Machine-learning estimates, not calculations

Formula; Functional; Remark; Work of separation W_sep [J/m²]
film of monoclinic Ni3Sn4(100) on rhombohedral AlF3(01-12); surrogate r2SCAN+rVV10; this method failed a lab check: work of separation; 0.5
film of tetragonal NbP(001) on scheelite-type HfGeO4(001); surrogate r2SCAN+rVV10; this method failed a lab check: work of separation; 2.68
film of hexagonal TaSi2(0001) on hexagonal Ru(10-11); surrogate r2SCAN+rVV10; -; 5.81
film of hexagonal La(0001) on tetragonal TaP(001); surrogate r2SCAN+rVV10; -; 3.44